Surrogate-model predictions

[ML-predicted HSE06] α-Al2O3, sulfur on the oxygen site paired with an oxygen atom at an interstitial site: binding energy for S_O(0) + O_i(0) → S_O–O_i(0) = 0.92 eV
[ML-r2SCAN] zinc-blende GaAs, +4 state of interstitial Zr: migration energy = 2.03 eV
[ML-predicted HSE06] zinc-blende SiGe, substitutional Bi on the Ge sublattice paired with Ru at a Si site, an ordered alloy: neutral complex dissociation energy = 0.89 eV
[ML-HSE06] w-AlN, single C atom replacing N and the Cl_i defect side by side (remark: shallow levels aren't counted): transition level above valence band (+2/+1) = 0.31 eV
[estimated r2SCAN] In2O3 (space group Ia-3), +1 state of the interstitial Fe atom, bixbyite: rate-limiting migration barrier = 0.72 eV
[ML-estimated HSE06] ZrSiO4 (space group I41/amd), diffusing Hf interstitials in the +2 charge state, zircon-type: migration barrier = 0.56 eV
[surrogate HSE06] α-quartz SiO2 (space group P3221), O_i interstitial beside a nitrogen atom at an interstitial site: neutral-state association energy = 2.68 eV
[estimated HSE06] HfSiO4 (space group I41/amd), Si_Hf substitutional defect immediately neighbouring a single Ga atom replacing Hf (remark: shallow levels aren't counted): ε(-2/-3) above the valence band maximum = 5.64 eV